Machine-learning estimates for real and hypothetical materials

Compound, Symmetry, Theory, Remark, Result
ZnIn₂Se₃, "R3m, rhombohedral", ML-r²SCAN+rVV10, -, direction-averaged phonon thermal conductivity of the isotopically pure crystal at 300 K from the Boltzmann transport equation with r2SCAN 5.4 W m⁻¹ K⁻¹
monolayer MoTe2 on CoSi2(110), -, ML-r²SCAN+rVV10 with HSE06 band edges, this method failed a lab check, electron Schottky barrier 0.57 eV